Formula & Symmetry & Method & Formation energy [eV per atom] \\
\hline
TmFe₂SnN & C2/c & ML-r2SCAN & -0.53 \\
Ti₂Pd₉Pt & P4/mmm & ML-r2SCAN & -0.47 \\
Zr₂Ni₅Rh & Amm2 & ML-r2SCAN & -0.48 \\
LaGaSi₃As₄O₁₅ & C2/c & ML-r2SCAN & -2.30 \\
C14H10BrN3 & Cc & ML-r2SCAN+rVV10 & 0.06 \\
BHf₅N₃ & P6̄m2 & ML-r2SCAN & -1.41 \\
Ca2SnGeO6 & R3 & ML-r2SCAN & -2.45 \\
IrCu₄Zn₃ & Immm & ML-r2SCAN & -0.10 \\
MgTi₄C₃N₂ & C2/m & ML-r2SCAN & -1.19 \\
Mn3AlIr4PdHg3 & Pmm2 & ML-r2SCAN & -0.27 \\
Sr15LaY3Rh9Br4 & P4/nmm & ML-r2SCAN+rVV10 & -0.78 \\
La₂₆AuC₃N₁₀ & Pm3̄m & ML-r2SCAN+rVV10 & -0.85 \\
Pd3TeAs & R3 & ML-r2SCAN+rVV10 & -0.31 \\
Ag₂CuCdScTe₄ & R3m & ML-r2SCAN & -0.51 \\
CdHg₅S₆ & C2 & ML-HSE06 & -0.29 \\
CaCu6Ge2 & I4/mcm & ML-r2SCAN & -0.16 \\
Ba₂Sr₃Cu₅Te₁₀ & Fd3̄m & ML-r2SCAN & -1.01 \\
BaCaCo6 & P63/mmc & ML-r2SCAN & 0.19 \\
Lu₆Fe₂₆N₃₁ & Pm3̄m & ML-r2SCAN & -0.42 \\
La₅Pt₁₉As₁₂ & P6̄2m & ML-r2SCAN & -0.79 \\
SrPrAlO₄ & P2₁2₁2₁ & ML-r2SCAN & -3.40 \\
Ca₂Sn₂Te₃Pd₆S₈ & Ima2 & ML-r2SCAN & -0.76 \\
Gd₃TlO & P2/m & ML-r2SCAN+rVV10 & -1.45 \\
Y₂AgIn₂ & P6₃/mmc & ML-r2SCAN & -0.50 \\